# Predictions of a model fitted to DFT for possibly hypothetical materials (not simulated directly)

formula, functional, unrelaxed separation energy per unit area [J m-2]
HfN(100) contact to 1L Sb2Te3, ML-r2SCAN+rVV10, 1.57
monolayer GaSe on Au(111), ML-r2SCAN+rVV10, 0.50
Cu(111) contact to 1L WS2, ML-r2SCAN+rVV10, 0.83
Zn(0001) contact to 1L Bi2Te3, ML-r2SCAN+rVV10, 0.45
Pt(100) contact to 1L MoSe2, ML-r2SCAN+rVV10, 1.43
monolayer WSi2N4 on Pd(100), ML-r2SCAN+rVV10, 0.71
As(01-12) contact to 1L GeS, ML-r2SCAN+rVV10, 0.40
TiN(110) contact to 1L GeS, ML-r2SCAN+rVV10, 3.38
monolayer MoSSe (S side down) on Al(100), ML-r2SCAN+rVV10, 0.49
NbSe2 contact to 1L MoSe2, ML-r2SCAN+rVV10, 0.32
NiTe2 contact to 1L Bi2Se3, ML-r2SCAN+rVV10, 0.29
monolayer MoS2 on Cd(10-10), ML-r2SCAN+rVV10, 0.44
Os(0001) contact to 1L PdSe2, ML-r2SCAN+rVV10, 3.63
ZrN(100) contact to 1L h-BN, ML-r2SCAN+rVV10, 0.47
Mo(111) contact to 1L Bi2Te3, ML-r2SCAN+rVV10, 2.90
Cr(110) contact to 1L InSe, ML-r2SCAN+rVV10, 4.02